Estimates from a network trained on simulations for possibly hypothetical materials (not calculations):

With ML-DFT-r2SCAN, we obtain for trigonal ZrIn₁₂Sb₂Pd₁₃ (P3̄, #147) an elastic constant (C44) of 37.9 GPa.